Machine-learning estimates, not calculations

Compound  Functional  Work of separation [J/m²]
P4$_{2}$/mmc PtS(112) with a Fd$\bar{3}$m Ge(100) overlayer  surrogate r2SCAN+rVV10  1.8